| Formula | Theory | Remark | Metal–substrate work of adhesion W_a (not exceeding 2σ_metal) [J/m^2] |
|---|---|---|---|
| Pb(001) on Ti-ended Ti2SC(0001) (211 MAX structure) | ML-r²SCAN+rVV10 | this method failed a lab check | 0.93 |
| In (101) in contact with BaO (110) (rock salt type) | ML-r²SCAN+rVV10 | this method failed a lab check | 0.98 |
| La (111) in contact with Nb₂O₅ (110) (B-type pentoxide type) | ML-r²SCAN+rVV10 | this method failed a lab check | 1.73 |
| Tl (0001) in contact with W₅Si₃ (101) (W5Si3 type) | ML-r²SCAN+rVV10 | this method failed a lab check | 0.92 |
| Be (0001) in contact with BeAl₂O₄ (100) (olivine type) | ML-r²SCAN+rVV10 | this method failed a lab check | 1.35 |
| Cu (111) in contact with Re-terminated ReB₂ (0001) (rhenium diboride type) | ML-r²SCAN+rVV10 | this method failed a lab check | 3.79 |
| V (110) in contact with WSi₂ (001) (molybdenum disilicide type) | ML-r²SCAN+rVV10 | this method failed a lab check | 4.93 |
| RuAl(110) on LiYF4(101) (scheelite structure) | ML-r²SCAN+rVV10 | this method failed a lab check | 0.52 |
| TiN (001) in contact with SnO₂ (100) (rutile type) | ML-r²SCAN+rVV10 | this method failed a lab check | 1.81 |
| Pd (111) in contact with Nb-terminated NbB₂ (0001) (aluminium diboride type) | ML-r²SCAN+rVV10 | this method failed a lab check | 3.63 |
| W(110) on MgWO4(−111) (wolframite structure) | ML-r²SCAN+rVV10 | this method failed a lab check | 1.68 |
| Na (110) in contact with PdCoO₂ (011̄1) (delafossite type) | ML-r²SCAN+rVV10 | this method failed a lab check | 0.56 |